Estimated by a model fitted to DFT

Pnma YF3(101) on P21/m Zn3Mo2O9(001); ML-estimated r2SCAN+rVV10; work of separation per unit area 0.85 J m-2
P21/c XeF4(10-2) on Pnma La2TiO5(001); ML-estimated r2SCAN+rVV10; work of separation per unit area 1.46 J m-2
HoRh(111) on Y5Si3(0001); ML-estimated r2SCAN+rVV10; work of separation per unit area 3.35 J m-2
NaInSe2(10-11) on trigonal Pr2O3(01-11); ML-estimated r2SCAN+rVV10; work of separation per unit area 0.9 J m-2
Pnma TcP3(100) on I4/m Ba2CaWO6(101); ML-estimated r2SCAN+rVV10; work of separation per unit area 0.61 J m-2
Ti(0001) on BaWO4(001) (scheelite structure); ML-estimated r2SCAN+rVV10 (remark: this method failed a lab check: a work of adhesion's change between two substrates); interface separation energy 2.08 J m-2
Pd3Sn(100) on Ni3Se2(01-12); ML-estimated r2SCAN+rVV10; work of separation per unit area 1.89 J m-2
Ca2Si(100) on SrMg2Sb2(10-11); ML-estimated r2SCAN+rVV10; work of separation per unit area 0.97 J m-2
PdCoO2(0001) on ZrGeO4(001); ML-estimated r2SCAN+rVV10 (remark: this method failed a lab check: work of separation); work of separation per unit area 2.15 J m-2
TiRe(100) on WS2(0001); ML-estimated r2SCAN+rVV10 (remark: this method failed a lab check: work of separation); work of separation per unit area 1.57 J m-2
CuAu(101) bonded to Ga-terminated Ti2GaC(0001); ML-estimated r2SCAN+rVV10 (remark: this method has passed no lab check, and failed one on pairs that react); interface separation energy 2.65 J m-2
P4/nmm InBi(001) on P4/nmm SmSF(001); ML-estimated r2SCAN+rVV10 (remark: this method failed a lab check: work of separation); work of separation per unit area 0.25 J m-2